All values below are estimates from a machine-learned model of what the named method would give, not calculations or measurements. Some random noise has been added.

Surrogate DFT-HSE06 puts the binding energy (positive if they attract) (between neutral defects) for the (F_Si + S_Ge) complex in zinc-blende SiGe (atomically ordered alloy) at 2.55 eV.
The entry for the tantalum-strontium pair (Ta_i–Sr_Zn) in wurtzite ZnO (P63mc, No. 186) records the surrogate DFT-HSE06 binding energy E_b (neutral pair from neutral constituents, > 0 is attractive) as 0.45 eV.
Estimated segregation energy (minimum dopant energy over interface sites minus its energy within the semiconductor) for Al at a site normally held by Si at an interface site in the HfGe<sub>2</sub> (C49)/Si (001) stack (remark: an idealized interface) (surrogate DFT-r2SCAN): about -1.39 eV.
If surrogate DFT-r2SCAN is used for Zn at an interstitial site at the junction of YSi (CrB type) and SiGe (110) (remark: an idealized interface), the resulting best-site segregation energy (interface minus semiconductor interior) is about -1.5 eV.
The surrogate DFT-HSE06 result for the pair binding energy for neutral defects (positive = bound) of the Be_Ge–Pt_i center in α-Ge is about 1.4 eV.
What does surrogate r2SCAN+rVV10 give for the interfacial work of separation of La (111) bonded to Ti<sub>2</sub>N (101) with 0.44 ML of B in between (remark: this method has passed no lab check, and failed one on pairs that react)? 2.82 J m-2.
Modelling a single In atom replacing Ge located at the Ge (001)/Re (hcp) boundary (remark: an idealized interface) with surrogate DFT-r2SCAN, one finds that the minimum segregation energy (interface minus semiconductor interior, at the most favourable site) is -0.8 eV.
With the surrogate DFT-HSE06 functional, the pairing energy (neutral defects, positive if bound) for the complex formed by sulfur replacing arsenic and copper replacing boron in cubic BAs works out to about 2.7 eV.
In the case of the Feᵢ–Na_Si pair in zinc-blende Si₀.₅Ge₀.₅ (an ordered alloy), the pairing energy (isolated defects minus complex) for neutral pair from neutral constituents from surrogate DFT-HSE06 is 1.9 eV.
Question: For interstitial Cu next to interstitial Nb in diamond cubic Si (Fd-3m), what is the complex binding energy (positive = bound) for neutral defects in surrogate DFT-HSE06? Answer: 0.7 eV.
